# Estimates from a network trained on simulations

At the ML-r2SCAN+rVV10 with HSE06 band edges level, the 1L-h-BN/Fe(110) interface (remark: this method failed a lab check) shows an electron barrier of 2.20 eV.
According to ML-r2SCAN+rVV10 with HSE06 band edges, monolayer WSe2 on Pt(110) (remark: this method failed a lab check) has an electron barrier of 1.02 eV.
According to ML-r2SCAN+rVV10 with HSE06 band edges, monolayer PdSe2 on Cu(111) (remark: this method failed a lab check) has an electron barrier of 0.91 eV.
According to ML-r2SCAN+rVV10 with HSE06 band edges, the 1L-ZrSe<sub>3</sub>/Nb(110) interface (remark: this method failed a lab check) has an electron barrier of 0.06 eV.